Neural-network predictions for possibly hypothetical materials (not simulated directly):

At the ML-DFT-r2SCAN level, the Ga₂Si₂O₇ (1 0 1) surface (space group Pnma, no. 62) shows a valence band maximum below the vacuum level of 8.2 eV.
At the ML-r2SCAN+rVV10 level, the (01-1) surface of C13H12N2O2 (space group P-1) shows a valence band maximum below the vacuum level of 5.3 eV.
According to ML-DFT-r2SCAN, the FrIn₃S₅ (2 0 1) surface (space group C2/m, no. 12) has a valence band maximum below the vacuum level of 5.1 eV.
According to ML-DFT-r2SCAN, the SnTeS (0 0 1) surface (space group P1̄, no. 2) has a valence band maximum below the vacuum level of 5.7 eV.
At the ML-DFT-r2SCAN level, the HgGa₂SiAs₄ (0 0 1) surface (space group I4̄2m, no. 121) shows a valence band maximum below the vacuum level of 5.1 eV.
According to ML-DFT-r2SCAN, the Nd₃W₂AuO₁₂ (0 1 0) surface (space group P2/c, no. 13) (remark: 4f levels left out) has a valence band maximum below the vacuum level of 6.9 eV.
At the ML-r2SCAN+rVV10 level, the NaPrGeSe₃ (1 0 1̄) surface (space group C2, no. 5) (remark: 4f levels left out) shows a valence band maximum below the vacuum level of 4.9 eV.
At the ML-DFT-r2SCAN level, the ZnGaOP (1 1 0) surface (space group Pmn2₁, no. 31) shows a valence band maximum below the vacuum level of 5.6 eV.
According to ML-r2SCAN+rVV10, the (101) surface of Ag2CdGeS4 (space group I-42m) has a valence band maximum below the vacuum level of 5.7 eV.
At the ML-r2SCAN+rVV10 level, the CaCdF₄ (0 0 1) surface (space group P4/mmm, no. 123) shows a valence band maximum below the vacuum level of 8.5 eV.
According to ML-r2SCAN+D4, the V₂WO₅Br₆ (1 0 0) surface (space group C2, no. 5) has a valence band maximum below the vacuum level of 7.0 eV.
According to ML-DFT-r2SCAN, the Fe₃TaO₇ (1 3 0) surface (space group Cmcm, no. 63) has a valence band maximum below the vacuum level of 6.3 eV.
At the ML-DFT-PBEsol level, the (100) surface of HoErLuYO6 (space group Ibca) (remark: 4f levels left out) shows a valence band maximum below the vacuum level of 4.9 eV.
According to ML-DFT-r2SCAN, a (0001) slab of GeSe₂ (germanium diselenide) (space group P3̄m1, no. 164) has a valence band maximum below the vacuum level of 6.0 eV.
According to ML-DFT-r2SCAN, the PaMo₂O₂N₃ (0 1 0) surface (space group Cmcm, no. 63) has a valence band maximum below the vacuum level of 4.7 eV.
According to ML-DFT-r2SCAN, the RhGaSe (1 0 0) surface (space group P2₁3, no. 198) has a valence band maximum below the vacuum level of 5.0 eV.
At the ML-DFT-r2SCAN level, the NaCaMgAlTe₄ (0 1 0) surface (space group Pc, no. 7) shows a valence band maximum below the vacuum level of 5.4 eV.
At the ML-DFT-r2SCAN level, a (1 1 1̄) slab of InNbO₄ (indium niobate) (space group Cm, no. 8) shows a valence band maximum below the vacuum level of 7.2 eV.
At the ML-r2SCAN+rVV10 level, the LaAlS₃ (1 2 1) surface (space group Pnma, no. 62) shows a valence band maximum below the vacuum level of 6.1 eV.
According to ML-DFT-r2SCAN, the Ba₆CdSn(BO₃)₆ (112̄0) surface (space group R3̄, no. 148) has a valence band maximum below the vacuum level of 3.7 eV.
At the ML-DFT-r2SCAN level, the (100) surface of Cu2HfO4 (space group P4122) shows a valence band maximum below the vacuum level of 5.6 eV.
According to ML-DFT-r2SCAN, the K₂SnSe₃ (1 0 0) surface (space group P1̄, no. 2) has a valence band maximum below the vacuum level of 5.0 eV.
According to ML-DFT-r2SCAN, a (0 0 1) slab of NaGaCl₄ (sodium tetrachlorogallate) (space group P4/n, no. 85) has a valence band maximum below the vacuum level of 8.3 eV.
According to ML-DFT-r2SCAN, the Rb₂Li₃GaS₄ (0 1 0) surface (space group Ibam, no. 72) has a valence band maximum below the vacuum level of 4.0 eV.
At the ML-DFT-r2SCAN level, the TmAgTe₂ (1 0 1) surface (space group Pnma, no. 62) (remark: 4f levels left out) shows a valence band maximum below the vacuum level of 5.2 eV.
According to ML-DFT-r2SCAN, the (100) surface of K2MgHfO4 (space group I-4m2) has a valence band maximum below the vacuum level of 3.9 eV.
At the ML-DFT-r2SCAN level, the K₂Sc₂As₂O (0001) surface (space group R3̄m, no. 166) shows a valence band maximum below the vacuum level of 1.5 eV.
At the ML-DFT-r2SCAN level, the Ca₂Ag₂AlV₃O₁₂ (0 1 1) surface (space group P1̄, no. 2) shows a valence band maximum below the vacuum level of 6.2 eV.
At the ML-DFT-r2SCAN level, the (010) surface of Cu2SnGeSe4 (space group Pmn21) shows a valence band maximum below the vacuum level of 4.9 eV.
At the ML-r2SCAN+U+rVV10 level, the (10-1) surface of SrO (space group C2/c) shows a valence band maximum below the vacuum level of 3.8 eV.
At the ML-r2SCAN+rVV10 level, the In₂GaGe₂PS₂ (0 0 1) surface (space group Pnma, no. 62) shows a valence band maximum below the vacuum level of 5.1 eV.
According to ML-r2SCAN+rVV10, the Pb₂ZnCl₆ (0001) surface (space group P3̄1m, no. 162) has a valence band maximum below the vacuum level of 7.6 eV.